Properties predicted by machine learning for known or invented materials

ML-r2SCAN run on Lu₂₁Al₈Ga₃As₈ (R3m) finished: formation enthalpy = -0.93 eV/atom